{"formula": "Zn2NiZrO6", "sg": "No. 1", "xc": "ML-r²SCAN+U", "hole mass [m_e]": 3.17}
{"formula": "Hf7TiSi7GeO8", "sg": "No. 121", "xc": "ML-PBEsol+SOC", "intrinsic resistivity at 300 K [μΩ-cm]": 35.8}
{"formula": "Fd-3m MgAl2O4(110) on Pm-3n V3Ge(110)", "xc": "ML-r²SCAN+rVV10", "remark": "this method failed a lab check", "ideal work of separation [J m-2]": 2.81}
{"formula": "C24H18Ag2I2N4O3", "sg": "No. 5", "xc": "ML-r²SCAN+rVV10", "CBM effective mass [m_e]": 6.8}
{"formula": "Na3SmBr6", "sg": "R-3", "case": "at 300 K", "xc": "ML-r²SCAN+rVV10", "monoisotopic lattice thermal conductivity [W/(m·K)]": 0.54}
{"formula": "CdSb2Se4", "sg": "No. 227", "case": "for T = 300 K", "xc": "ML-r2SCAN meta-GGA", "monoisotopic lattice thermal conductivity [W/(m·K)]": 1.23}
{"formula": "NiAs2F8", "sg": "Pnnm", "xc": "ML-HSE06 hybrid DFT", "estimated electronic band gap [eV]": 5.99}
{"formula": "MgHgSn2P4", "sg": "No. 121", "xc": "ML-r²SCAN+rVV10", "directionally averaged lattice thermal conductivity κl at room temperature for a monoisotopic composition (Peierls–Boltzmann equation, r2SCAN) [W/(m·K)]": 5.6}
{"formula": "Ca3HfZr2N6", "sg": "No. 12", "case": "Li dopant on a Ca site (Li_{Ca})", "xc": "ML-r²SCAN with HSE06 band edges", "remark": "further charges may be stable", "(0/-1) defect level above the top of the valence band [eV]": 0.00}
{"formula": "Cu3MnV4O14", "sg": "No. 1", "xc": "ML-r²SCAN+U", "shear modulus [GPa]": 30.4}
{"formula": "Sr2LaZn2As4", "sg": "C2/m", "xc": "ML-r²SCAN+rVV10", "Drude plasma frequency [eV]": 2.34}
{"formula": "YMn4Pd8", "sg": "I4/mmm", "case": "(001) surface", "xc": "ML-r2SCAN meta-GGA", "surface energy [J m-2]": 1.58}
{"formula": "LiF(100)/ferroelectric orthorhombic HfO2(110) heterojunction", "xc": "ML-r²SCAN+rVV10 with HSE06 band edges", "VBO (LiF − HfO2) [eV]": -3.09}
{"formula": "CsHgSb", "sg": "No. 12", "xc": "ML-HSE06 hybrid DFT", "estimated electronic band gap [eV]": 0.56}
{"formula": "CrTiO2N", "sg": "P-1", "case": "interstitial O", "xc": "ML-r²SCAN with HSE06 band edges", "remark": "further charges may be stable", "(+1/0) defect level above the top of the valence band [eV]": 0.84}
{"formula": "RbDyP2O7", "sg": "P21/c", "case": "(100) surface, from the bulk band edges", "xc": "ML-HSE06 hybrid DFT", "remark": "4f levels left out", "E_vac − E_VBM [eV]": 7.91}
{"formula": "LiInGe2O6", "sg": "No. 9", "xc": "ML-HSEsol", "static relative permittivity": 8.6}
{"formula": "Sr2Zn2As3", "sg": "C2/m", "case": "Se on As's site", "xc": "ML-r²SCAN with HSE06 band edges", "remark": "further charges may be stable", "(+1/0) defect level above the top of the valence band [eV]": 0.62}
{"formula": "FrTaSO2", "sg": "R-3", "xc": "ML-r²SCAN+rVV10", "ΔEf [eV atom⁻¹]": -2.37}
{"formula": "BaCaGe(0 1 0)", "sg": "No. 62", "case": "from the bulk band edges", "xc": "ML-HSE06 hybrid DFT", "E_vac − E_VBM [eV]": 2.72}
{"formula": "a-P52Te48", "xc": "ML-r²SCAN+rVV10", "remark": "a learned potential made the glass", "gravimetric density [g/cc]": 4.56}
{"formula": "amorphous La45Sc39Ti9Sb7 oxide", "xc": "an ML model of a learned potential", "specific mass [g/cc]": 5.07}
{"formula": "a-SiO2/a-HfO2 (Bi oxide layer, 10.9×10¹⁴ cations cm⁻²)", "xc": "ML-r2SCAN meta-GGA", "remark": "a learned potential made the glass; this method failed a lab check; the HfO2 is largely crystalline", "change in threshold voltage [V]": -0.719}
{"formula": "Ag2GeTe2Se", "sg": "Cmc21", "case": "(110) surface", "xc": "ML-r²SCAN+rVV10", "surface energy [J m-2]": 0.33}
{"formula": "ThSe(100) grown on GaAs(110), lattice match 3", "xc": "ML-r²SCAN+rVV10", "remark": "this method failed a lab check", "ideal work of separation [J m-2]": 1.22}
{"formula": "TiSb12O20", "sg": "No. 197", "case": "vacancy on the O sublattice (V_{O})", "xc": "ML-HSE06 hybrid DFT", "remark": "further charges may be stable", "(0/-1) defect level above the top of the valence band [eV]": 2.90}
{"formula": "C18H16N2IrS2", "sg": "No. 2", "xc": "ML-r²SCAN+rVV10", "estimated electronic band gap [eV]": 1.02}
{"formula": "CaCu5Pt6", "sg": "P2/m", "xc": "ML-r2SCAN meta-GGA", "Drude plasma frequency [eV]": 4.91}
{"formula": "Pb(111) contact to MgO(100), lattice match 2", "xc": "ML-r²SCAN+rVV10 with HSE06 band edges", "remark": "this method failed a lab check", "Schottky barrier to the conduction band [eV]": 3.61}
{"formula": "IrO2(110) grown on Ba3SnO(100)", "xc": "ML-r²SCAN+rVV10", "remark": "this method failed a lab check", "ideal work of separation [J m-2]": 2.98}
{"formula": "Zr3Ge2N4(2 0 -3)", "sg": "No. 12", "xc": "ML-r2SCAN meta-GGA", "workfunction [eV]": 3.75}
{"formula": "BaHfSi3O9", "sg": "No. 188", "case": "N dopant on an O site (N_{O}), in the growth limit that most favours this defect", "xc": "ML-r²SCAN with HSE06 band edges", "remark": "further charges may be stable", "defect formation energy at mid-gap [eV]": 1.67}